# Properties predicted by machine learning for known or invented materials (not calculations)

AlSiTeY [#156] by ML-r2SCAN+rVV10 → hole effective mass mh* 0.44 m₀
BaGaO7YZn3 [#186] by ML-DFT-r2SCAN → hole effective mass mh* 3.02 m₀
KSSbSe2Te [#2] by ML-r2SCAN+rVV10 → hole effective mass mh* 0.96 m₀
CuLa3S8Sc2 [#185] by ML-DFT-r2SCAN → hole effective mass mh* 1.86 m₀
AsF5OTl2 [#107] by ML-DFT-r2SCAN → hole effective mass mh* 1.50 m₀
KAt3H28Cl20 [R3] by ML-r2SCAN+rVV10 → hole effective mass mh* 10.6 m₀
Cs5F20K2Rb3Zn5 [#104] by ML-DFT-r2SCAN → hole effective mass mh* 2.51 m₀
In2KLiSe4 [#82] by ML-r2SCAN+rVV10 → hole effective mass mh* 0.90 m₀
Bi3Ga2InSe12Zn3 [#82] by ML-r2SCAN+rVV10 → hole effective mass mh* 1.22 m₀
SeOF2 [Pnna] by ML-r2SCAN+rVV10 → hole effective mass mh* 2.78 m₀
Lu5Mn2Co3F15 [P21/c] by ML-r2SCAN+U+rVV10 → hole effective mass mh* 8.8 m₀
Ca4P2Te [#227] by ML-r2SCAN+rVV10 → hole effective mass mh* 3.13 m₀
CsLaO14P4Sr [#4] by ML-DFT-r2SCAN → hole effective mass mh* 19.9 m₀
F6HSnTl [#1] by ML-DFT-r2SCAN → hole effective mass mh* 2.87 m₀
KNaRa2(BO3)2 [C2/m] by ML-DFT-r2SCAN → hole effective mass mh* 3.4 m₀
Nb2O11Rb3 [#14] by ML-r2SCAN+rVV10 → hole effective mass mh* 31.8 m₀
CaO6RhTi [#148] by ML-DFT-r2SCAN → hole effective mass mh* 5.0 m₀
CoCs2I4 [#62] by ML-r2SCAN+U+rVV10 → hole effective mass mh* 3.3 m₀
Al2BeGaGeN5 [#36] by ML-DFT-r2SCAN → hole effective mass mh* 1.36 m₀
Bi4FeIn2MnO12 [#2] by ML-r2SCAN+U → hole effective mass mh* 5.1 m₀
GaNaTe4Zn2 [#5] by ML-r2SCAN+rVV10 → hole effective mass mh* 0.56 m₀
O3PbSi [#148] by ML-DFT-r2SCAN → hole effective mass mh* 0.93 m₀
Sb2P4O15 [P21] by ML-DFT-r2SCAN → hole effective mass mh* 14.3 m₀
CuIn2PSe2 [I-4m2] by ML-DFT-r2SCAN → hole effective mass mh* 0.79 m₀